Surrogate-model predictions

Formula  Theory  Remark  Ideal work of separation [J m-2]
Ru₇B₃(112̄0) [P6₃mc] on top of Pt(110) [Fm3̄m]  surrogate r2SCAN+rVV10  -  4.46
AlN(0001)B [P6₃mc] on top of Cu₂O(111) [Pn3̄m]  surrogate r2SCAN+rVV10  -  2.46
Co(111) [Fm3̄m] on top of Co₂Si(101) [Pnma]  surrogate r2SCAN+rVV10  -  4.56
LaYO₃(110) [Pnma] on top of AlN(101̄0) [P6₃mc]  surrogate r2SCAN+rVV10  -  1.97
P21/m MoTe2(001) on Pnma GeS(100)  surrogate r2SCAN+rVV10  this method failed a lab check: work of separation  0.33
Pmmn Ag3Sn(001) on P6/mmm VB2(10-12)  surrogate r2SCAN+rVV10  -  2.34
Mg(0001) on a Si₂N₂O(110) substrate  surrogate r2SCAN+rVV10  this method failed its lab check  1.61
P-3m1 TiSe2(0001) on Pnma GdGaO3(100)  surrogate r2SCAN+rVV10  this method failed a lab check: work of separation  0.53